Surrogate-model predictions

Formula & Space group & System & Theory & Result \\
\hline
monoclinic ZrO2 & P21/c & chromium interstitial beside a Ga_Zr substitution & estimated HSE06 & binding energy for E_F pinned at mid-gap 1.23 eV \\
4H-SiC & P63mc & Pd_C substitutional defect in the first coordination shell of the C interstitial & ML-predicted HSE06 & energy gain upon Pd_C(+1) + C_i(+1) → Pd_C–C_i(+2) 1.94 eV \\
rock-salt MgO & - & 1NN complex of C substituting for O with the B_Mg substitutional defect & ML-estimated HSE06 & binding energy (positive if they attract) (between neutral defects) 4.82 eV \\
cubic ZnTe & - & Te vacancy next to interstitial F & ML-predicted HSE06 & binding energy for E_F pinned at the conduction band's bottom 0.76 eV \\
zinc-blende GaAs & - & one Se atom in place of a host As atom in the first coordination shell of substitutional Si on the As site & ML-estimated HSE06 & equilibrium binding energy at mid-gap 0.28 eV \\
wurtzite AlN & - & single As atom replacing N paired with one Ge atom in place of a host Al atom at nearest-neighbour distance & ML-estimated HSE06 & Fermi-level-dependent binding energy at mid-gap 0.43 eV \\
silicon & - & Te at a Si site paired with a Li_i interstitial & ML-estimated HSE06 & complex binding energy for total charge +3 -0.74 eV \\
HfZrO4 & Pc & single Al atom replacing Hf directly beside the Ti_Zr substitutional defect, an ordered alloy & estimated HSE06 & E_B (neutral) 0.18 eV \\
bulk hexagonal BN & - & 1NN complex of Zn on the B sublattice with a single F atom replacing N & surrogate HSE06 & binding energy, neutral complex from neutral partners 4.7 eV \\
β-Ga2O3 & - & nearest-neighbour configuration of an interstitial H atom and the Na_i defect & ML-estimated HSE06 & binding energy (positive if they attract) (H_i(+1) + Na_i(+1) → H_i–Na_i(+2)) -0.22 eV \\
CuAu-I ordered InGaAs2 & P-4m2 & complex of iron in place of one gallium atom and potassium replacing a gallium atom, an ordered alloy & estimated HSE06 & stabilization energy of the pair in Fe_Ga(0) + K_Ga(-1) → Fe_Ga–K_Ga(-1) 0.26 eV \\
cubic diamond (C) & - & Ge_C-In_C complex & ML-predicted HSE06 & fixed-charge binding energy (q = -1) -2.79 eV \\
beta-Si3N4 & P63/m & Sc at a site normally held by Si in the first coordination shell of one Ag atom in place of a host Si atom & ML-predicted HSE06 & binding energy (positive if they attract) (Ag_Si(-2) + Sc_Si(-1) → Ag_Si–Sc_Si(-3)) -0.73 eV \\
rutile SnO2 & - & Cl on O's site next to P on Sn's site & estimated HSE06 & charge-conserving binding energy for Cl_O(+1) + P_Sn(+1) → Cl_O–P_Sn(+2) 0.02 eV \\
diamond-cubic Ge & Fd-3m & complex of substitutional oxygen on the germanium sublattice and antimony substituting for germanium & ML-HSE06 & binding energy of the pair in charge state -1 1.35 eV \\
InGaZnO4 & P2/m & Al on Ga's site next to Hf on In's site, an ordered alloy & estimated HSE06 & equilibrium binding energy at the conduction band's bottom 0.06 eV \\
zinc-blende ZnS & F-43m & N on S's site next to W on Zn's site & ML-predicted HSE06 & charge-conserving binding energy for N_S(-1) + W_Zn(0) → N_S–W_Zn(-1) 0.52 eV \\
monoclinic HfO2 & P21/c & complex of Cu at a Hf site and N in place of one O atom & ML-estimated HSE06 & Fermi-level-dependent binding energy at the conduction band's bottom -0.69 eV \\
B4 ZnO & - & 1NN complex of Ge occupying one Zn site with the P-on-Zn substitution & ML-HSE06 & reaction energy gain for Ge_Zn(+2) + P_Zn(+1) → Ge_Zn–P_Zn(+3) -0.5 eV \\
hexagonal GaN & - & Mo_Ga-P_N pair & ML-HSE06 & binding energy (positive if they attract) (between neutral defects) 0.45 eV \\
hexagonal La2O3 & - & substitutional Ti on the La site in the first coordination shell of Ga occupying one La site & ML-estimated HSE06 & binding energy (positive if they attract) (Ga_La(-2) + Ti_La(0) → Ga_La–Ti_La(-2)) 0.32 eV \\
alpha-quartz SiO2 & - & F_i interstitial beside a beryllium atom at an interstitial site & ML-estimated HSE06 & binding energy (positive if they attract) (Fermi level at the valence band's top) 0.17 eV \\
rhombohedral perovskite LaAlO3 & - & As on Al's site next to Si on Al's site & surrogate HSE06 & binding energy for E_F pinned at the conduction band's bottom 0.39 eV \\
Si2N2O & Cmc21 & Fe on Si's site next to Se on O's site & estimated HSE06 & pair binding energy (Fe_Si(0) + Se_O(+2) → Fe_Si–Se_O(+2)) 2.42 eV \\